Wherever a method is named below, the value is a machine-learned estimate of what it would give, not a calculation or measurement. Some random noise has been added.

The short answer is that the ML-predicted DFT (r2SCAN) segregation energy per atom (most stable interface position minus a position inside the semiconductor) for the ZrGe2 (C49)/Ge(001) heterointerface hosting a substitutional In atom (remark: an idealized interface) is -1.0 eV.
If ML-predicted DFT (r2SCAN) is used for one Mo atom in an interstitial position at an interface site in the Ni3Ge (Cu3Au type)/Si(110) stack (remark: an idealized interface), the resulting interfacial segregation energy (energy at the preferred interface site, taking the semiconductor interior as zero) is -2.4 eV.
For a system consisting of the Pt_i defect at the boundary between Si(110) and a film of Y2Au (remark: an idealized interface), the ML-predicted DFT (r2SCAN) bulk-to-interface transfer energy (dopant energy at the best interface site minus that in the semiconductor) is -2.3 eV.
The predicted energy of segregation (dopant at the optimal interface site minus dopant in the semiconductor) for TaC on Si(110) with Al occupying one Si site at the interface (remark: an idealized interface), using ML-predicted DFT (r2SCAN), is about -1.47 eV.
For an interface between TiAl2 (relaxed from COD 1528043) and Si(001) containing Ga at a site normally held by Si (remark: an idealized interface), the bulk-to-interface transfer energy (dopant energy at the best interface site minus that in the semiconductor) expected from ML-predicted DFT (r2SCAN) is -0.6 eV.
For the dopant segregation energy for one Hf atom in an interstitial position in the interfacial region of La5Si3/Ge(111) (remark: an idealized interface), the ML-predicted DFT (r2SCAN) value is -2.2 eV.
